NiAl(110) on Na2O(110) (antifluorite structure) was studied in ML-r²SCAN+rVV10 (remark: this method failed a lab check), where its work of separation equals 1.38 J m⁻².
cubic FeRu3(1 1 1) (space group Pm-3m) was studied in an ML model of the study of adsorption in HSE06+D4 (starting from r²SCAN's structures), where its energy change on fluorine adsorption using the HSE06 hybrid functional with Grimme's D4 dispersion equals -0.51 eV.
Within ML-r²SCAN+rVV10 with HSE06 band edges, Pd(111)/ZnF2(110) is found to have a barrier height ΦBn of 1.90 eV.
Within ML-r²SCAN with hybrid band edges, amorphous MgSrO2 on GaSb (remark: a learned potential made the glass; this method failed a lab check) is found to have a conduction band offset (CBO, barrier for electrons) of 1.79 eV.